According to ML-r²SCAN+rVV10, LaS(100) with a Ni₃Sn₄(100) overlayer (remark: this method failed a lab check) has a work of separation of 2.0 J/m².
According to ML-r²SCAN+rVV10 with HSE06 band edges, the Td-MoTe₂–1L MoSi₂N₄ interface (remark: this method failed a lab check) has an electron barrier of 1.0 eV.
At the ML-r²SCAN with hybrid band edges level, a-In₀.₇B₀.₃O₁.₀₉N₀.₂₇ deposited on Ge₇Sn (remark: a learned potential made the glass; this method failed a lab check) shows an electron barrier of 0.4 eV.
At the ML-r²SCAN with HSE06's shift level, a-Hf₂₂.₆Al₄.₄Zr₄.₄Nb₂.₄O₆₆.₃ (remark: a learned potential made the glass; this method failed a lab check) shows a predicted Tauc gap of 4.6 eV.
At the ML-r²SCAN+rVV10 level, rhombohedral Cs₂HgSeBr₆ (space group No. 155) shows a static dielectric constant of 10.
At the ML-HSE06 on a learned potential's paths level, V_Ba migration in orthorhombic Ba₂ZnO₅ (space group No. 62) (ion charge: 2, path: the easiest) shows a migration barrier of 1.2 eV.
At the ML-r2SCAN level, HoSbO4 (space group I41/amd) shows an electronic permittivity of 3.6.
At the ML-r2SCAN level, the (1-10) surface of Be5Si5Pt6Au4 (space group P-1) shows a work function of 4.9 eV.